ML-DFT (r2SCAN) predicts that Cu7Mo5RhAu2 [P1, No. 1] has a formation energy per atom of 0.0 eV/atom.
ML-r²SCAN+rVV10 predicts that LaCa2B2O6F [Pmn2_1, No. 31] has a formation energy per atom of -3.4 eV/atom.
ML-r²SCAN+rVV10 gives Sr6InGa2Te9I3 [P1] a formation energy per atom of -1.4 eV/atom.
ML-r²SCAN+rVV10 gives CdTi2Al4·3H2O [P-1, No. 2] a formation energy per atom of -1.1 eV/atom.
ML-DFT (r2SCAN) gives Ca10V6O25 [P-3, No. 147] a formation energy per atom of -3.1 eV/atom.
ML-DFT (r2SCAN) predicts that RaSr7MnTi7O24 [R3m, No. 160] has a formation energy per atom of -3.3 eV/atom.
ML-DFT (r2SCAN) gives RuPd4Zn5 [C222_1, No. 20] a formation energy per atom of -0.4 eV/atom.
ML-r²SCAN+rVV10 gives RbSnGeSiP3 [C2/m, No. 12] a formation energy per atom of -0.3 eV/atom.